Neural-network predictions for known or invented materials

Calculations on CuMg₃CaBaO₆ [P2] with ML-r2SCAN+U yield a maximum magnetic moment on an individual atom of 0.66 μB.

With ML-r2SCAN meta-GGA, we obtain for Ba₂TiSiPd₆ [P4₂/m] a ρ × λ (best axis) of 26.7 ×10⁻¹⁶ Ω m².